{"compound": "junction between InxAl1−xN (x = 0.1875) and AlxGa1−xN (x = 0.6875), coherently strained to (10−10)-oriented GaN", "method": "ML-HSE06 + SOC", "remark": "this method failed a lab check", "E_v(In0.1875Al0.8125N) - E_v(Al0.6875Ga0.3125N) [eV]": 0.04}
{"compound": "In0.8125Ga0.1875As0.625P0.375/InAs0.8125P0.1875 on In0.375Ga0.625As(001)", "method": "ML-HSE06 + SOC", "remark": "this method failed a lab check", "E_v(In0.8125Ga0.1875As0.625P0.375) - E_v(InAs0.8125P0.1875) [eV]": -0.16}
{"compound": "junction between In0.1875Al0.125Ga0.6875As and Al0.3125Ga0.6875As0.4375Sb0.5625, coherently strained to (001)-oriented GaSb", "method": "ML-HSE06 + SOC", "remark": "this method failed a lab check", "E_v(In0.1875Al0.125Ga0.6875As) - E_v(Al0.3125Ga0.6875As0.4375Sb0.5625) [eV]": -0.12}
{"compound": "junction between ZnS1−xSex (x = 0.9375) and InxAl1−xP (x = 0.8125), coherently strained to (001)-oriented GaAs", "method": "ML-HSE06 + SOC", "remark": "this method failed a lab check", "E_v(ZnS0.0625Se0.9375) - E_v(In0.8125Al0.1875P) [eV]": -0.44}